{"compound": "monoclinic BaPbV₂O₇", "space_group": "P2₁, monoclinic", "method": "ML-r2SCAN+U", "mass density [g/cm^3]": 5.35}